# ML estimates for known or invented materials (not calculations)

* amorphous Nb2O5–SrO–HfO2–P2O5 (48.8 mol% Nb2O5, 22 mol% SrO, 20.5 mol% HfO2, 8.7 mol% P2O5): ML-r²SCAN+rVV10 (remark: a learned potential made the glass) formation energy per atom -3.01 eV per atom